To the reader: each result here is what a machine-learned model estimates the named functional would give, not a calculation or measurement. Some random noise has been added.

As for the N_Si substitutional defect at the interface between Pt and Si(111) (remark: an idealized interface), the best-site segregation energy (interface minus semiconductor interior) with estimated r2SCAN comes out at -2.0 eV.
The estimated r2SCAN number for the segregation energy per dopant atom of Te substituting for Si at the interface of amorphous Sc2O3 on Si3Ge(001) (remark: an idealized interface; a learned potential made the glass) is -1.58 eV.
For a system consisting of an interstitial Ti atom sitting between the Ir2Si film and the Ge(110) surface (remark: an idealized interface), the estimated r2SCAN interface segregation energy (lowest-energy interface site minus semiconductor bulk site) is -3.1 eV.
Estimated bulk-to-interface transfer energy (dopant energy at the best interface site minus that in the semiconductor) for the Co interstitial in the interfacial region of Nb3In (relaxed from COD 1538629)/Si(111) (remark: an idealized interface) (estimated r2SCAN): -2.7 eV.
Density functional theory with estimated r2SCAN puts the segregation energy (final minus initial energy as the dopant leaves the semiconductor interior for the best interface site) for Co (hcp) on Ge(110) with Zn at an interstitial site at the interface (remark: an idealized interface) at -2.8 eV.
For a system consisting of an interface between LaSi and Ge(001) containing a single O interstitial (remark: an idealized interface), the estimated r2SCAN segregation energy (energy change on moving the dopant from inside the semiconductor to its most stable interface site) is about -3.70 eV.
The interfacial dopant segregation energy that estimated r2SCAN assigns to Cu at an interstitial site at the interface between TaNi2 (relaxed from COD 1522278) and SiGe(001) (remark: an idealized interface) is -2.0 eV.
Property: segregation energy per atom (most stable interface position minus a position inside the semiconductor); system: the C-on-Si substitution where Ca meets Si(110) (remark: an idealized interface); estimated r2SCAN value: about -0.98 eV.
If estimated r2SCAN is used for a single N interstitial at the interface of Au on Si(110) (remark: an idealized interface), the resulting energy of segregation (dopant at the optimal interface site minus dopant in the semiconductor) is about -1.6 eV.
The estimated r2SCAN functional places the best-site segregation energy for Cu at an interstitial site at the interface of Si(111) with an overlayer of V3Ge (remark: an idealized interface) at -1.7 eV.
The estimated r2SCAN segregation energy per atom (most stable interface position minus a position inside the semiconductor) for one Li atom in an interstitial position at an interface site in the NbIr/SiGe(001) stack (remark: an idealized interface) is -1.2 eV.
For an interface between CuS2 (relaxed from COD 9000742) and Si(110) containing the Ag_i defect (remark: an idealized interface), we find the estimated r2SCAN dopant segregation energy (positive if the dopant prefers the semiconductor interior to every interface site) to be -2.12 eV.
In this work, the dopant segregation energy (best interface site relative to the semiconductor interior, negative if the interface is preferred) for the S_Si substitutional defect at the interface of PtGe on Si(001) (remark: an idealized interface) at the estimated r2SCAN level is about -2.1 eV.
